At the ML-r²SCAN+rVV10 level, a molybdenum (110)/tin dioxide (110) junction, lattice match 3 (remark: this method failed a lab check) shows a work of separation of 2.59 J/m².
According to ML-r²SCAN with HSE06 band edges, a Zn antisite on the Te site (Zn_Te) in ordered Mg0.25Zn0.75Te (No. 121) (in the growth that favours it most) (remark: further charges may be stable) has a formation energy with Fermi level in mid gap of 2.86 eV.
At the ML-r2SCAN level, the (0001) surface plane of chromium sulfide (Cr2S3) (No. 148) shows a work function of 4.64 eV.
At the ML-r2SCAN level, gallium antimonide (100) covered by Ti2AlC shows an interface energy of 0.27 J/m².
According to ML-r2SCAN, the (110) surface plane of rubidium lithium beryllium fluoride (RbLiBeF4) (No. 82) has a surface energy of 0.39 J/m².
At the ML-r²SCAN+rVV10 level, RbGeI3 (R3m) shows a static permittivity of 19.7.
According to ML-r²SCAN+rVV10, an antimony trisulfide (100)/terbium monotelluride (100) junction (remark: this method failed a lab check) has a work of separation of 0.97 J/m².
At the ML model of the study of adsorption in HSE06+D4 (starting from r²SCAN's structures) level, the (001) surface plane of tin lanthanum nitride (Sn4LaN6) (No. 63) shows an adsorption energy of OH by HSE06+D4 of -0.62 eV.
According to ML-r²SCAN+rVV10, P63/mmc MoTe2(0001) on C2/c LuNbO4(010) (remark: this method failed a lab check) has a work of separation of 0.35 J/m².
At the ML-r2SCAN level, GeSe (No. 135) shows a static permittivity of 35.0.
According to ML-r²SCAN+rVV10, C14H6F8Bi (C2/c) has a mean electron mass of 2.8 electron masses.
At the ML-r2SCAN level, praseodymium rhenium oxide (Pr3Re2O9) (No. 2) shows an energy of formation of -2.81 eV per atom.
According to ML-vdW-DF3-opt2, the (130) surface plane of yttrium aluminum phosphide (YAlP) (No. 63) has a work function of 3.63 eV.
According to ML-r2SCAN, sodium zinc gallium selenide (NaZn2GaSe4) (No. 6) has an estimated band gap of 0.64 eV.
According to an ML model of a dielectric-dependent hybrid + SOC, the interface of KTa0.5Sb0.5O3 with BiAl0.25Sc0.75O3, (001) orientation, at the in-plane lattice constant of PrScO3 (remark: this method failed a lab check) has an electron barrier from the first layer into the second of -0.28 eV.
According to ML-r2SCAN, AlGaN2 (000-1) covered by rhodium monotelluride has an interface energy of 1.95 J/m².
At the ML-r²SCAN+rVV10 level, a-Hf0.52Si0.35La0.13O1.935 (remark: a learned potential made the glass) shows a Young's modulus of 102 GPa.
According to ML-r2SCAN, SiHf4Te8 (No. 12) has an estimated band gap of 0.00 eV.
According to ML-r2SCAN, the (113) surface plane of yttrium lutetium silicide (Y2LuSi) (No. 123) has an adsorption energy of H by r2SCAN of -1.20 eV.
According to ML-r2SCAN, BaY2S4 (Cmcm) (remark: without LO-TO splitting) has a top optical phonon of 340 cm⁻¹.
At the ML-r2SCAN level, the amorphous SiO2/HfO2 interface modified by an oxide layer of 50 at.% Tb and 50 at.% W on a cation basis (remark: a learned potential made the glass; this method failed a lab check; the HfO2 is largely crystalline) shows a threshold shift of -0.229 V.
At the ML-r²SCAN+rVV10 with HSE06 band edges level, niobium arsenide (001) on a monoclinic alumina (100) substrate (remark: this method failed a lab check) shows an electron barrier of 1.60 eV.
According to ML-r²SCAN+rVV10, K2ZnGeS4 (I-42m) has an energy of formation of -1.06 eV per atom.
At the ML-r²SCAN+rVV10 level, the TaCo2Te3 homobilayer (remark: this method failed a lab check) shows a work of separation of 0.346 J/m².
According to ML-r2SCAN, erbium bismuth oxide (ErBiO3) (No. 161) has a shear modulus of 30.7 GPa.
At the ML-r2SCAN level, the (31-2) surface of FeNb2Se4 (C2/m) shows a surface energy of 0.41 J/m².
According to ML-r²SCAN with hybrid band edges, the amorphous Sc0.8Si0.2Se1.6/gallium nitride interface (remark: a learned potential made the glass; this method failed a lab check) has an electron barrier of 1.21 eV.
At the ML-r²SCAN with HSE06 band edges level, a Pb monovacancy (V_Pb) in lead magnesium oxide (Pb2MgO5) (No. 63) (remark: further charges may be stable) shows a transition level above valence band (+1/0) of 1.32 eV.
According to ML-r²SCAN+rVV10, a titanium carbide (100)/tungsten carbide (10-10) junction, lattice match 2 (remark: this method failed a lab check) has a work of separation of 3.12 J/m².
According to ML-HSE06, sodium silver platinum fluoride (NaAgPtF6) (No. 163) has an estimated band gap of 3.79 eV.
At the ML-r2SCAN level, plutonium scandium copper silicide (Pu2Sc3Cu2Si5) (No. 107) shows a resistivity at 300 K of 97 μΩ cm.
According to ML-r²SCAN+U, Ta2Ge2WO12 (No. 1) has a bulk modulus of 94 GPa.